These calculated values have been blurred a little, so none is exact

Crystal & Case & Method & Remark & Binding energy (positive if they attract) (between neutral defects) [eV] \\
\hline
baddeleyite-type HfO$_2$ & F–Zr complex (F$_\text{i}$–Zr$_\text{Hf}$) & approximate HSE06 hybrid DFT & the host may rearrange around Zr_Hf–F_i(0); Zr_Hf–F_i can rearrange into a lower defect; the host may rearrange around F_i(0); F_i can rearrange into a lower defect & 0.19 \\